ML-r²SCAN gives triclinic Ti<sub>4</sub>Fe<sub>3</sub>Ir<sub>2</sub>Sb<sub>3</sub> (#2) a bulk modulus of 151 GPa. ML-r²SCAN gives a dilute Al dopant in bcc Zn an impurity solution energy relative to its pure element of 0.07 eV. ML-r2SCAN with HSE06 band edges predicts that V on AlGaN2(10-10) (remark: this method failed a lab check) has an n-SBH of 1.44 eV. ML-r²SCAN predicts that the (11-26) face of rhombohedral Ge<sub>3</sub>Ga<sub>7</sub>Co<sub>2</sub> (#166) has a work function of 4.37 eV. ML-r2SCAN+rVV10 predicts that cubic Lu<sub>2</sub>NpMnHS<sub>5</sub> (#227) has an α<sub>V</sub>/3 at 300 K of 8.3 10⁻⁶/K. ML-r2SCAN+rVV10 predicts that the (101) face of orthorhombic CuSnAsS<sub>4</sub> (#74) has an E<sub>surf</sub> of 0.37 J/m^2. ML-HSE06 with spin–orbit coupling gives InP/Zn0.4375Cd0.5625Se0.1875Te0.8125 on Zn0.25Cd0.75Se(001) (remark: this method failed a lab check) a valence band offset E<sub>v</sub>(InP) − E<sub>v</sub>(Zn<sub>0.4375</sub>Cd<sub>0.5625</sub>Se<sub>0.1875</sub>Te<sub>0.8125</sub>) of -0.41 eV. ML-r2SCAN+U predicts that tetragonal MgMnRuO<sub>6</sub> (#123) has a shear modulus of elasticity of 88 GPa.